{"compound": "monolayer Bi2Se3 on NiAl(110)", "method": "ML-r²SCAN+rVV10", "rigid work of separation [J/m^2]": 1.56}
{"compound": "1L HfSe2 supported on NbSe2", "method": "ML-r²SCAN+rVV10", "rigid work of separation [J/m^2]": 0.26}
{"compound": "1L PdS2 supported on MoSi2 (110)", "method": "ML-r²SCAN+rVV10", "rigid work of separation [J/m^2]": 1.56}
{"compound": "1L SnS supported on Re (0001)", "method": "ML-r²SCAN+rVV10", "rigid work of separation [J/m^2]": 2.66}
{"compound": "monolayer TiS3 on Bi(01-12)", "method": "ML-r²SCAN+rVV10", "rigid work of separation [J/m^2]": 0.38}
{"compound": "1L phosphorene supported on Hf (0001)", "method": "ML-r²SCAN+rVV10", "rigid work of separation [J/m^2]": 5.05}
{"compound": "1L SnS supported on Td-WTe2", "method": "ML-r²SCAN+rVV10", "rigid work of separation [J/m^2]": 0.32}
{"compound": "1L WS2 supported on NbS2", "method": "ML-r²SCAN+rVV10", "rigid work of separation [J/m^2]": 0.32}
{"compound": "1L PtS2 supported on ZrSiTe", "method": "ML-r²SCAN+rVV10", "rigid work of separation [J/m^2]": 0.27}
{"compound": "monolayer WSSe (S side down) on Tl(0001)", "method": "ML-r²SCAN+rVV10", "rigid work of separation [J/m^2]": 0.45}
{"compound": "1L SnSe2 supported on Pb (110)", "method": "ML-r²SCAN+rVV10", "rigid work of separation [J/m^2]": 0.70}
{"compound": "1L phosphorene supported on VTe2", "method": "ML-r²SCAN+rVV10", "rigid work of separation [J/m^2]": 0.30}